Properties predicted by machine learning for possibly hypothetical materials.

When the (131) surface of TaHf2C3 (C2/c) is calculated with ML-r2SCAN, the E_surf is 1.75 J m⁻².
We ran ML-RPBE on the (100) face of C7Ir5 (Cmmm) and found that its O adsorption energy (RPBE) is 0.41 eV.
We ran ML-HSE06 on Ti6H8N2OS (P2_1/c) and found that its predicted band gap is 0.05 eV.
When O vacancy in TiVO4 (Aem2) is calculated with ML-r2SCAN with HSE06 band edges (remark: further charges may be stable), the (0/+1) charge transition level above the VBM is 2.13 eV.